La0.5Bi0.5Al0.25Sc0.75O3/SrZrO3 heterojunction (substrate: Sr0.5Pb0.5SnO3(001)) by an ML model of a dielectric-dependent hybrid+SOC (remark: this method failed a lab check) => conduction-band edge of SrZrO3 above that of La0.5Bi0.5Al0.25Sc0.75O3 1.06 eV
O5Sc2Zn2 (P63/mmc, No. 194) by ML-r2SCAN => effective mass of electrons 0.48 m₀
CaS2Si3 (R-3m, No. 166), pair of Ca_Si and Si_Ca antisite defects, charge: 0 by ML-r2SCAN+rVV10 => total energy change on exchanging the positions of two nearby atoms 4.12 eV
Fe6GaIn7O21 (P4mm, No. 99) by ML-r2SCAN+U and HSE06 => ε(0) 14.7
V(110)–ML PtSe2 interface by ML-r2SCAN+rVV10 with HSE06 band edges (remark: this method failed a lab check) => Schottky barrier height for electrons 1.48 eV
FeK6Si8 (P-1, No. 2) by ML-r2SCAN => high-frequency dielectric constant ε_∞ (r2SCAN) 7.04
Os6Pa2Zr (I4/mmm, No. 139) by ML-PBEsol => modulus of elasticity in shear 79 GPa
a-B0.43La0.4Nb0.17O1.67 by ML-r2SCAN+rVV10 (remark: a learned potential made the glass) => formation energy -3.17 eV atom⁻¹
MnO5Sn (P212121, No. 19) by ML-r2SCAN => direction-averaged phonon thermal conductivity of the isotopically pure crystal at 300 K from the Boltzmann transport equation with r2SCAN 4.3 W/(m K)
CoAl(110)/rock salt-structured LiCl(001) interface by ML-r2SCAN+rVV10 (remark: this method failed a lab check) => work of separation 0.30 J/m^2
TaVP (Pnma), (111) surface by ML-r2SCAN => vacuum work function 4.14 eV
SrLa2Zn3 (P4/mmm) by ML-r2SCAN => predicted band-gap energy 0.00 eV
Cr3C2(001) [Pnma]/BeSe(100) [F-43m] by ML-r2SCAN+rVV10 (remark: this method failed a lab check) => work of separation 1.98 J/m^2
Bi2O9Y4 (C2, No. 5) by ML-r2SCAN+rVV10 => effective mass of electrons 1.07 m₀
B26Co50Fe15Nb9 amorphous alloy by ML-r2SCAN (remark: a learned potential made the glass) => ρ 8.03 g/cc
Cs2O4Se (P42/m, No. 84), (100) surface plane by ML-r2SCAN => surface energy 0.24 J/m^2